Approximate values: calculated results with some random noise added.

Next is titanium containing dissolved sodium at 800 kelvin, where approximate r2SCAN puts the free energy of segregation to grain boundaries at -0.5 eV.
For the free energy of segregation to grain boundaries for palladium containing dissolved zinc at 900 kelvin, the approximate r2SCAN value is about 0.1 eV.
Going by approximate r2SCAN, the free energy of segregation to grain boundaries for platinum containing dissolved gold at 500 kelvin should be about -0.17 eV.
The entry for molybdenum containing dissolved vanadium at 500 kelvin records the approximate r2SCAN free energy of segregation to grain boundaries as -0.1 eV.
System: tungsten containing dissolved antimony at 400 kelvin; functional: approximate r2SCAN; free energy of segregation to grain boundaries: -1.67 eV.
For the free energy of segregation to grain boundaries for Ag in Co at 900 K, the approximate r2SCAN value is -0.8 eV.
[approximate r2SCAN] The free energy of segregation to grain boundaries for gold containing dissolved iodine at 900 kelvin is about -0.61 eV.
Question: For aluminum containing dissolved yttrium at 600 kelvin, what is the free energy of segregation to grain boundaries in approximate r2SCAN? Answer: about -0.90 eV.
With exchange and correlation described by approximate r2SCAN, the free energy of segregation to grain boundaries for Tc solute in hcp Co at 400 K is about -0.18 eV.
